Estimates for ideal, clean interfaces

ML-r2SCAN+rVV10 predicts that PdCu3(100) [Pm-3m] on Pt5Se4(001) [P2_1/c] has an ideal work of separation of 2.03 J m⁻².
ML-r2SCAN+rVV10 gives Ti8C5(0001) [R-3m] on IrSi(010) [Pnma] an ideal work of separation of 4.96 J m⁻².
ML-r2SCAN+rVV10 predicts that Na(100) [Im-3m] on B13C2(01-15) [R-3m] has an ideal work of separation of 1.96 J m⁻².
ML-r2SCAN+rVV10 predicts that NbN(100) [Fm-3m] on PtS(100) [P4_2/mmc] (remark: this method failed a lab check: work of separation) has an ideal work of separation of 1.79 J m⁻².
ML-r2SCAN+rVV10 predicts that AlSb(100) [F-43m] on Ba2ZnN2(110) [I4/mmm] has an ideal work of separation of 1.43 J m⁻².
ML-r2SCAN+rVV10 predicts that W2C(111) [Pbcn] on ThIr5(11-21) [P6/mmm] has an ideal work of separation of 4.9 J m⁻².
ML-r2SCAN+rVV10 gives NbP(101) [I4_1md] on ZnF2(100) [P4_2/mnm] (remark: this method failed a lab check: work of separation) an ideal work of separation of 1.41 J m⁻².
ML-r2SCAN+rVV10 predicts that Mg(0001) [P6_3/mmc] on MgCl2(0001) [P-3m1] (remark: this method failed a lab check: work of separation) has an ideal work of separation of 0.12 J m⁻².
ML-r2SCAN+rVV10 gives MoB2(10-14) [R-3m] on Ta2Si(211) [I4/mcm] an ideal work of separation of 3.96 J m⁻².
ML-r2SCAN+rVV10 predicts that Cr5B3(001) [I4/mcm] on MoS2(0001) [P6_3/mmc] (remark: this method failed a lab check: work of separation) has an ideal work of separation of 2.43 J m⁻².
ML-r2SCAN+rVV10 gives Nb2C(011) [Pnma] on CuAlS2(101) [I-42d] (remark: this method failed a lab check: work of separation) an ideal work of separation of 1.85 J m⁻².
ML-r2SCAN+rVV10 gives AlP(110) [F-43m] on InSb(100) [F-43m] an ideal work of separation of 0.71 J m⁻².